Y3NbN3O3 (P-1, triclinic)
functional: ML-r2SCAN meta-GGA
low-frequency dielectric constant: 21.0

Ca2Ta2S7 (C2/m, monoclinic)
functional: ML-r2SCAN meta-GGA
low-frequency dielectric constant: 9.5

Ba2CeThP4 (P2/m, monoclinic)
functional: ML-r2SCAN and r2SCAN+rVV10
low-frequency dielectric constant: 38.4

HfPo2O6 (Aea2, orthorhombic)
functional: ML-HSE06 hybrid DFT
low-frequency dielectric constant: 40.8

BeCoRhO4 (P4122)
functional: ML-r2SCAN meta-GGA
low-frequency dielectric constant: 10.6

Sr3SbP (Pnma, orthorhombic)
functional: ML-r2SCAN and r2SCAN+rVV10
low-frequency dielectric constant: 16.1

W2SeSF8 (P-1)
functional: ML-r2SCAN and r2SCAN+rVV10
low-frequency dielectric constant: 5.30

CsRuO2 (Cmcm)
functional: ML-r2SCAN meta-GGA
low-frequency dielectric constant: 10.1